Estimates, from a fitted model

Columns: ML-estimated band gap [eV]; ML-estimated Debye temperature [K]; ML-estimated thermal conductivity κ [W/(m K)]; ML-estimated highest zone-center phonon frequency [cm⁻¹]; ML-estimated polycrystalline bulk modulus [GPa]
CsKSe (P4/nmm, tetragonal) | 2.88 142 0.79 130 16.0
CsInO2 | 3.49 249 3.0 580 64
WS$_{0.04}$O$_{1.96}$ | 1.07 443 13 720 256
S$_2$CrBi$_4$Br$_4$O$_{25}$ | 2.95 235 1.1 1100 36.6
Ba2AsH | 1.22 193 1.7 640 27.4
CaFe$_{0.5}$Ce$_{1.5}$O$_4$ | 2.35 428 2.4 630 129
Ba$_3$AsCl$_3$ | 2.16 205 1.3 190 29.5
Cmcm NiZnSO | 1.72 326 5.5 550 77